rhombohedral Ba₁₀Ag₄Au (R3̄m)
functional: ML-r2SCAN
CIELAB lightness: 81

CoSbIrGa (I-42m)
functional: ML-r2SCAN
CIELAB lightness: 77

cubic HfNb₂Mo (F4̄3m)
functional: ML-r2SCAN
CIELAB lightness: 79

orthorhombic Sr₂MgCuZn₂ (Ibam)
functional: ML-r2SCAN
CIELAB lightness: 85